CaAl2 on 4H-SiC(0001) by ML-r2SCAN with HSE06 band edges (remark: this method failed a lab check) -> Schottky barrier height for electrons 1.18 eV
Zr3Ir on InGaAs2(001) by ML-r2SCAN with HSE06 band edges (remark: this method failed a lab check) -> Schottky barrier height for electrons -0.19 eV
Ga$_{2}$AsSb(001)–Hf$_{5}$Sn$_{3}$ interface by ML-r2SCAN with HSE06 band edges (remark: this method failed a lab check) -> Schottky barrier height for electrons 0.12 eV
H-terminated diamond(111)–V$_{3}$Si interface by ML-r2SCAN with HSE06 band edges (remark: this method failed a lab check) -> Schottky barrier height for electrons 4.75 eV
InP(100)–Hf$_{2}$Si interface by ML-r2SCAN with HSE06 band edges (remark: this method failed a lab check) -> Schottky barrier height for electrons 0.36 eV
Si(110)–TiSb$_{2}$ interface by ML-r2SCAN with HSE06 band edges (remark: this method failed a lab check) -> Schottky barrier height for electrons 0.45 eV
6H-SiC(0001)–Rh$_{3}$Se$_{8}$ interface by ML-r2SCAN with HSE06 band edges (remark: this method failed a lab check) -> Schottky barrier height for electrons 0.52 eV
6H-SiC(000$\bar{1}$)–Ru$_{2}$Si interface by ML-r2SCAN with HSE06 band edges (remark: this method failed a lab check) -> Schottky barrier height for electrons 1.09 eV
GaN(10$\bar{1}$0)–MgRh interface by ML-r2SCAN with HSE06 band edges (remark: this method failed a lab check) -> Schottky barrier height for electrons 1.44 eV
Ge(111)–LaIr$_{2}$ interface by ML-r2SCAN with HSE06 band edges (remark: this method failed a lab check) -> Schottky barrier height for electrons 0.51 eV
AlGaAs$_{2}$(001)–Pt$_{2}$Ga$_{3}$ interface by ML-r2SCAN with HSE06 band edges (remark: this method failed a lab check) -> Schottky barrier height for electrons 1.00 eV
Sc on Ge(111) by ML-r2SCAN with HSE06 band edges (remark: this method failed a lab check) -> Schottky barrier height for electrons 0.33 eV
ZnO(000$\bar{1}$)–TaRh$_{3}$ interface by ML-r2SCAN with HSE06 band edges (remark: this method failed a lab check) -> Schottky barrier height for electrons 0.10 eV
Si(110)–BeCu interface by ML-r2SCAN with HSE06 band edges (remark: this method failed a lab check) -> Schottky barrier height for electrons 0.50 eV
ZrPd3 on c-BN(110) by ML-r2SCAN with HSE06 band edges (remark: this method failed a lab check) -> Schottky barrier height for electrons 2.80 eV
ZrB2 on O-terminated diamond(001) by ML-r2SCAN with HSE06 band edges (remark: this method failed a lab check) -> Schottky barrier height for electrons 3.57 eV